Task: estimate the ML-r²SCAN+rVV10 with HSE06 band edges result for a film of rhombohedral NiS(02-21) on hexagonal Si3N4(0001) (remark: this method failed a lab check).
Answer: electron barrier 4.79 eV

Task: estimate the ML-r²SCAN+rVV10 with HSE06 band edges result for P6/mmm NbAu2(10-10) on I-42d CuInTe2(110) (remark: this method failed a lab check).
Answer: electron barrier 0.32 eV

Q: What does ML-r²SCAN+rVV10 with HSE06 band edges give for a film of cubic RuAl(111) on tetragonal Sr2ZnN2(001) (remark: this method failed a lab check)?
A: The electron barrier is 0.51 eV.

Task: estimate the ML-r²SCAN+rVV10 with HSE06 band edges result for a film of tetragonal TaRu(110) on ReO3-type ScF3(110), fit 2 (remark: this method failed a lab check).
Answer: electron barrier 2.14 eV

Q: What does ML-r²SCAN+rVV10 with HSE06 band edges give for a film of hexagonal Co(0001) on B3 AlSb(111)B (remark: this method failed a lab check)?
A: The electron barrier is 1.09 eV.

Task: estimate the ML-r²SCAN+rVV10 with HSE06 band edges result for a film of orthorhombic TiSi(210) on hexagonal BN(0001) (remark: this method failed a lab check).
Answer: electron barrier 2.79 eV

Q: What does ML-r²SCAN+rVV10 with HSE06 band edges give for Pmmn Ag3Sn(001) on R-3c CaCO3(10-14) (remark: this method failed a lab check)?
A: The electron barrier is 3.52 eV.

Q: What does ML-r²SCAN+rVV10 with HSE06 band edges give for I4/mcm Mo5Si3(100) on P63mc GaN(11-20) (remark: this method failed a lab check)?
A: The electron barrier is 0.97 eV.

Q: What does ML-r²SCAN+rVV10 with HSE06 band edges give for a film of L12 TmIn3(111) on orthorhombic SrSnO3(001) (remark: this method failed a lab check; 4f levels left out)?
A: The electron barrier is -0.06 eV.

Q: What does ML-r²SCAN+rVV10 with HSE06 band edges give for a film of orthorhombic BiTi8O7(010) on trigonal BaMg2Sb2(0001) (remark: this method failed a lab check)?
A: The electron barrier is 0.41 eV.

Q: What does ML-r²SCAN+rVV10 with HSE06 band edges give for a film of CuAu-I-type MnPt(001) on tetragonal ZnF2(100) (remark: this method failed a lab check)?
A: The electron barrier is 1.55 eV.

Task: estimate the ML-r²SCAN+rVV10 with HSE06 band edges result for a film of AlB2-type YbSi2(11-20) on cubic AlP(110) (remark: this method failed a lab check).
Answer: electron barrier 0.75 eV

Q: What does ML-r²SCAN+rVV10 with HSE06 band edges give for a film of hexagonal WC(11-20) on cubic BeSe(110) (remark: this method failed a lab check)?
A: The electron barrier is 1.59 eV.

Task: estimate the ML-r²SCAN+rVV10 with HSE06 band edges result for Fm-3m Cu(111) on Pnma GeS(001) (remark: this method failed a lab check).
Answer: electron barrier 1.01 eV

Q: What does ML-r²SCAN+rVV10 with HSE06 band edges give for a film of hexagonal Zr(10-10) on anti-K2NiF4-type Ca4Bi2O(001) (remark: this method failed a lab check)?
A: The electron barrier is 0.32 eV.

Q: What does ML-r²SCAN+rVV10 with HSE06 band edges give for a film of cubic LaSe(100) on monoclinic Ta2O5(100) (remark: this method failed a lab check)?
A: The electron barrier is 0.21 eV.